Surrogate-model predictions for possibly hypothetical materials

LiYF4(101) covered by Pb(111)
functional: ML-r2SCAN+rVV10 with HSE06 band edges
electron barrier: 3.83 eV

Ga(010) on ZnTiO3(0001) (ilmenite structure)
functional: ML-r2SCAN+rVV10 with HSE06 band edges
electron barrier: 1.57 eV

Cd(0001) on YTaO4(−111) (M′-fergusonite structure)
functional: ML-r2SCAN+rVV10 with HSE06 band edges
electron barrier: 1.37 eV

KCl(110) covered by Au(111)
functional: ML-r2SCAN+rVV10 with HSE06 band edges
electron barrier: 3.59 eV

MgCO3(10−14) covered by NiAl(110)
functional: ML-r2SCAN+rVV10 with HSE06 band edges
electron barrier: 2.72 eV

BaO(110) covered by Au(111)
functional: ML-r2SCAN+rVV10 with HSE06 band edges
electron barrier: 1.78 eV

Y(0001) on CaZrO3(001) (orthorhombic perovskite structure)
functional: ML-r2SCAN+rVV10 with HSE06 band edges
electron barrier: 0.75 eV

KBr(001) covered by Ni(001)
functional: ML-r2SCAN+rVV10 with HSE06 band edges
electron barrier: 1.86 eV

Sc2Si2O7(111) covered by K(110)
functional: ML-r2SCAN+rVV10 with HSE06 band edges
electron barrier: 1.07 eV

CaZrO3(001) covered by Os(0001)
functional: ML-r2SCAN+rVV10 with HSE06 band edges
electron barrier: 2.06 eV

TiAl(101) on ZrO2-ended BaZrO3(001) (cubic perovskite structure)
functional: ML-r2SCAN+rVV10 with HSE06 band edges
electron barrier: 0.91 eV

Rh(001) on PbF2(110) (fluorite structure)
functional: ML-r2SCAN+rVV10 with HSE06 band edges
electron barrier: 2.70 eV

LiNbO3(11−20) covered by Sb(0001)
functional: ML-r2SCAN+rVV10 with HSE06 band edges
electron barrier: 1.10 eV

zinc blende-structured BN(110) covered by Hf(0001)
functional: ML-r2SCAN+rVV10 with HSE06 band edges
electron barrier: 3.21 eV

CuPd(110) on Li2O(110) (antifluorite structure)
functional: ML-r2SCAN+rVV10 with HSE06 band edges
electron barrier: 3.97 eV

YTaO4(010) covered by Pt(111)
functional: ML-r2SCAN+rVV10 with HSE06 band edges
electron barrier: 1.93 eV